Estimates, from a fitted model

Columns: ML-estimated band gap [eV]; ML-estimated elastic modulus [GPa]; ML-estimated static permittivity
Ag<sub>2.33</sub>Li<sub>0.67</sub>YCl<sub>6</sub> [No. 148] is 4.3 22 9
Al<sub>8</sub>S<sub>1.9</sub>Te<sub>13.1</sub> is 1.6 36 13
Eu2Cu2O5 is 2.1 130 15
Cu<sub>0.2</sub>InS<sub>4</sub>Zn<sub>2.8</sub> is 2.5 70 10
Ca<sub>2</sub>Sb<sub>2</sub>Se<sub>0.5</sub>S<sub>4.5</sub> is 1.7 49 30
LiAs<sub>0.3</sub>P<sub>0.7</sub>Se<sub>2</sub> is 1.8 36 12
Rb<sub>2</sub>VAgTe<sub>4</sub> [No. 70] is 0.9 17 10
Na<sub>2</sub>Al<sub>2</sub>SnS<sub>6</sub> is 2.9 31 8
Cs19Hg7P0.03H19C4Se19N3.97 is 2.1 18 9
Li<sub>0.45</sub>Na<sub>2.55</sub>BN<sub>2</sub> is 3.0 59 11
In<sub>0.99</sub>Ni<sub>0.01</sub>TaO<sub>4</sub> is 4.7 210 19
Ru0.9W0.1S1.97 is 1.4 270 18
K<sub>2</sub>ZnInF<sub>7</sub> is 6.8 65 7.7
Na<sub>0.6</sub>K<sub>1.4</sub>Nb<sub>4</sub>Se<sub>4</sub>O<sub>19</sub> is 3.6 74 28
GaAs<sub>0.99</sub>Bi<sub>0.01</sub> is 1.3 110 13
K<sub>3</sub>Ta<sub>2</sub>SbS<sub>11</sub> is 2.1 28 11
HgCl<sub>0.99</sub>O<sub>0.01</sub> is 3.4 20 14
Ga<sub>1.65</sub>Cu<sub>0.2</sub>S<sub>2.8</sub> is 2.6 66 9
Ca1.9Sr0.1HfS4 is 2.5 73 18
Sr<sub>2</sub>Pt<sub>2.7</sub>Ir<sub>0.3</sub>O<sub>8</sub> is 1.3 110 10
K<sub>2.4</sub>I<sub>0.6</sub>ZrO<sub>8</sub> [No. 121] is 3.5 54 9
Sb<sub>2</sub>NiSe<sub>0.5</sub>S<sub>4.5</sub> is 1.0 48 36
Si0.5Zr0.5Ti2O6 is 3.5 200 32
Cu<sub>3</sub>Cd<sub>2</sub>In<sub>3</sub>S<sub>7.68</sub>O<sub>0.32</sub> is 1.6 61 11